ML-r²SCAN gives the (10-10) surface of YMnScGaO6 (space group #157) (from the bulk band edges) an ionisation energy of 4.7 eV.

ML-r²SCAN predicts that InRh5Pt2 (space group #139) has a Drude plasma frequency of 4.9 eV.

ML-r²SCAN predicts that amorphous (In2O3)0.258(SiO2)0.44(GeO2)0.302 (remark: a learned potential made the glass) has a total dielectric constant (electronic + ionic) of 9.

ML-r2SCAN+rVV10 with HSE06 band edges gives I4/mmm TiAl3(112) on P4/nmm WO3(001), fit 2 (remark: this method failed a lab check) a Schottky barrier Φ_n of -0.9 eV.

ML-HSE06+SOC predicts that a GaAs0.125P0.875/AlAs heterostructure grown on GaAs0.125P0.875(001) (remark: this method failed a lab check) has a conduction band offset of AlAs with respect to GaAs0.125P0.875 of -0.5 eV.

ML-r²SCAN predicts that SrTaO2N (strontium tantalum oxynitride) (space group #62) has a bulk elastic modulus of 182 GPa.

ML-r2SCAN+rVV10 predicts that AgMg(110) deposited on V2C(110) (remark: this method failed a lab check) has an interfacial cleavage energy of 2.6 J/m^2.

ML-r²SCAN predicts that Y2Zr11C12 (space group #147) has a modulus of rigidity (G) of 149 GPa.

ML-r²SCAN gives Be and Ru on each other's sites in Be4RuO6 (space group #167) (charge: 0) an antisite pair formation energy (nearby sites) of 2.2 eV.

ML-r2SCAN with HSE06 band edges predicts that Ga-site Mg in RaGa2Te4 (space group #70) (remark: further charges may be stable) has a transition level ε(−/0) measured from the VBM of 0.2 eV.

ML-r2SCAN+rVV10 predicts that YGaSe3 (space group #160) has an estimated band-gap energy of 0.7 eV.

ML-r2SCAN+U and HSE06 gives CoFeCrO4 (space group #74) an ε_s of 11.

ML-HSE gives the (001) surface of KF·2H2O (space group #26) (from the bulk band edges) an ionisation energy of 7.7 eV.

ML-r²SCAN predicts that a neutral O vacancy in Na2HfO3 (space group C2/m) (O-rich) has a formation enthalpy of 7.1 eV.

ML-r²SCAN gives Sb and Sc on each other's sites in ScSbTe3 (space group #62) (charge: 0) an antisite pair formation energy (nearby sites) of 0.7 eV.

ML-r2SCAN+rVV10 gives Ba6Ca2Y7Ag9Bi12Sb4 (space group #166) a formation energy of -0.9 eV/atom.

ML-r²SCAN gives a neutral Se monovacancy in LiSr3AlAs2Se2 (space group #10) (under selenium-rich conditions) a formation enthalpy of 5.1 eV.

ML-r2SCAN with HSE06 band edges gives Ni2Si on top of AlGaN2(10-10) (remark: this method failed a lab check) a Schottky barrier Φ_n of 1.8 eV.

ML-r²SCAN gives the (20-1) surface of Mg3Ag2Zn2 (space group #12) a workfunction of 3.8 eV.

ML-r2SCAN with HSE06 band edges predicts that F-site O in RbLuF4 (space group #14) (remark: further charges may be stable) has a transition level ε(−/0) measured from the VBM of 4.0 eV.

ML-r²SCAN gives the (101) surface of AgGaSe2 (AGSe) (space group #122) (from the bulk band edges) an ionisation energy of 5.5 eV.

ML-r²SCAN predicts that AcGaWO6 (space group P-31c) has a hole eff. mass of 2.4 m₀.

ML-r2SCAN+rVV10 predicts that the (010) surface of HfRhIn (space group #36) has a surface energy γ of 1.7 J/m^2.

ML-RPBE gives the (110) surface of cubic antiperovskite Ni3ZnN a ΔE_ads(CO) at the RPBE level of -1.8 eV.

ML-r2SCAN+rVV10 predicts that ML WS2 contacted by Cd(10-10) has an unrelaxed work of separation W_sep of 0.4 J/m^2.

ML-r²SCAN gives Ba24Sr7GeO32 (space group #160) a formation energy of -2.7 eV/atom.

ML-RPBE predicts that the (010) surface of ScNbO4 (space group P2/c) has a DFT-RPBE adsorption energy E_ads of F of 1.5 eV.

ML-HSE06+SOC predicts that an In0.1875Ga0.8125As0.1875Sb0.8125/In0.6875Ga0.3125P heterostructure grown on Al0.8125Ga0.1875Sb(001) (remark: this method failed a lab check) has a valence band offset of In0.1875Ga0.8125As0.1875Sb0.8125 with respect to In0.6875Ga0.3125P of 0.6 eV.

an ML model of the study of adsorption in HSE06+D4 (starting from r2SCAN's structures) gives the (101) surface of ZrPtSi (space group #62) an E_ads(S) from HSE06+D4 of -2.9 eV.

ML-r2SCAN+rVV10 with HSE06 band edges gives interstitial P in MgSnP2 (space group #122) (remark: further charges may be stable) a transition level ε(0/+) measured from the VBM of 0.9 eV.

ML-r²SCAN predicts that the (0001) surface of Ti4CuN3 (space group #194) has a surface energy γ of 2.1 J/m^2.

ML-r2SCAN with HSE06 band edges gives Cu-site Mg in CaYCuSe2S (space group #63) (remark: further charges may be stable) a transition level ε(−/0) measured from the VBM of 2.1 eV.